CaNi$_2$V$_2$O$_{18}$P$_4$ (No. 26) by ML-r2SCAN+U → modulus of rigidity 47.4 GPa
PaK$_2$SbO$_6$(110) surface (No. 225), from the bulk band edges by ML-r2SCAN → valence band maximum below the vacuum level 6.86 eV
Sr2Ta2O7 (P21/m) by ML-r2SCAN → valence-band hole effective mass 3.5 m0
In$_2$Cd$_3$S$_6$ (No. 146) by ML-r2SCAN+rVV10 → static dielectric constant 9.0
Ru$_2$Ag$_3$KO$_6$ (No. 12), at 300 K by ML-r2SCAN → isotope-pure lattice thermal conductivity (LTC) 7.8 W m⁻¹ K⁻¹
amorphous 72.6SiO$_2$·27.4B$_2$O$_3$ by ML-r2SCAN (remark: a learned potential made the glass) → static dielectric constant ε$_0$ 3.64
tetragonal CaO$_2$ (001) on top of rhombohedral NaInSe$_2$ (11-20) by ML-r2SCAN+rVV10 with HSE06 band edges → valence band offset of CaO$_2$ with respect to NaInSe$_2$ -0.82 eV
GaBiSr$_2$Te$_5$ (No. 12) by ML-HSE06 → electronic dielectric constant 9.1
amorphous As37Ag25Se38 by ML-r2SCAN with HSE06's shift (remark: a learned potential made the glass; this method failed a lab check) → estimated Tauc gap 0.72 eV
ZrInSe$_2$(100) surface (No. 8) by ML-r2SCAN+rVV10 → workfunction 4.01 eV
Y$_2$CoCu$_2$As$_2$Pt$_{13}$ (No. 9) by ML-r2SCAN → bulk modulus K 193 GPa
PdCoMgO$_4$ (No. 74) by ML-HSE06 → static dielectric constant 10.0
TaGaO$_4$ (No. 33) by ML-r2SCAN, quasi-harmonic to first order → r²SCAN orientation-averaged coefficient of linear thermal expansion at room temperature 5.4 ×10⁻⁶ K⁻¹
Ti$_6$AsTe$_3$Se$_2$ (No. 12) by ML-r2SCAN+rVV10 → formation energy per atom -1.05 eV per atom
SrZr$_{0.25}$Sn$_{0.75}$O$_3$/La$_{0.5}$Y$_{0.5}$LuO$_3$ interface, pseudomorphic on SrTiO$_3$(001) by an ML model of a dielectric-dependent hybrid with spin–orbit coupling (remark: this method failed a lab check) → valence band offset of SrZr$_{0.25}$Sn$_{0.75}$O$_3$ with respect to La$_{0.5}$Y$_{0.5}$LuO$_3$ -1.29 eV
Mg$_5$O$_2$N$_3$ (No. 166) by ML-r2SCAN → estimated E$_g$ 0.00 eV
Tb3Mn3CuSi2Ir12 (Pm), (001) surface by ML-r2SCAN → workfunction 4.30 eV
V$_2$Hf$_3$Ge$_4$N$_6$ (No. 2) by ML-r2SCAN → ω$_p$ 3.54 eV
NpLaRb$_2$Te$_4$ (No. 10) by ML-r2SCAN+rVV10 → effective mass of electrons 0.63 m0
Ga$_3$ZnY$_4$ (No. 44) by ML-r2SCAN → estimated E$_g$ 0.00 eV
amorphous Ge30As29Ga9Se19Te13 by an ML model of a learned potential → ρ$_{mass}$ 4.90 g cm⁻³
TmY$_2$Ge$_2$ (No. 127) by ML-r2SCAN+rVV10 → bulk modulus K 82 GPa
a-Ge$_{21}$Si$_{10}$As$_{11}$Se$_{58}$ by an ML model of a learned potential → ρ$_{mass}$ 3.95 g cm⁻³
NaP (No. 19), S atom occupying a P lattice site (S$_\text{P}$) by ML-HSE06 (remark: further charges may be stable) → acceptor ionization energy (0/−1) 0.99 eV
Ga2GeS4 (C2/m), (110) surface, from the bulk band edges by ML-r2SCAN+rVV10 → valence band maximum below the vacuum level 5.23 eV
amorphous 31.6Ta$_2$O$_5$·38.2WO$_3$·30.3SiO$_2$ by ML-r2SCAN+rVV10 (remark: a learned potential made the glass) → mass density ρ$_m$ 5.61 g cm⁻³
ordered Ca$_{0.2}$Sr$_{0.8}$Te(100) surface (No. 139), from the bulk band edges by ML-r2SCAN+rVV10 → valence band maximum below the vacuum level 4.69 eV
amorphous 83.7GeO$_2$·16.3Nb$_2$O$_5$ by ML-r2SCAN with HSE06's shift (remark: a learned potential made the glass; this method failed a lab check) → estimated Tauc gap 4.79 eV
PtSn$_2$/Si (100) Schottky junction by ML-r2SCAN with HSE06 band edges (remark: this method failed a lab check) → Schottky barrier Φ$_n$ 0.69 eV
P63/mmc Ti3Al(20-21) on R-3m Sb2Te3(0001) by ML-r2SCAN+rVV10 with HSE06 band edges (remark: this method failed a lab check) → Schottky barrier Φ$_n$ -0.13 eV
Y2AlInGa (Cmmm) by ML-r2SCAN → ω$_p$ 3.56 eV
AlGa$_4$Ir$_3$ (No. 118) by ML-r2SCAN → ω$_p$ 2.04 eV